# Predictions of a model fitted to DFT for possibly hypothetical materials

1. CaYGa₄Pd₄ in I4/mmm, tetragonal, point defect V_Pd (q = 0), Pd-rich: ML-DFT (r2SCAN) formation energy 1.5 eV
2. Ca6NbO8 in Fm-3m, neutral O vacancy, O-rich: ML-DFT (r2SCAN) formation energy 6.6 eV
3. Rh2O3 in Fd-3m, neutral O vacancy, O-rich: ML-DFT (r2SCAN) formation energy 3.1 eV
4. nickel antimonate in P3̄1m, trigonal, point defect V_O (q = 0), O-rich: ML-hybrid DFT (HSE06) formation energy 3.8 eV